Output of a DFT surrogate for known or invented materials:

| formula | theory | mass density (ρ) [g/cm^3] |
|---|---|---|
| amorphous Si29Sc28La28Ta15 oxide | an ML model of a learned potential | 5.0 |
| amorphous As22Sb13Te65 | an ML model of a learned potential | 5.7 |
| amorphous Ge35S23Se34Si8 | an ML model of a learned potential | 3.8 |
| amorphous As12S16Se17Te55 | an ML model of a learned potential | 5.0 |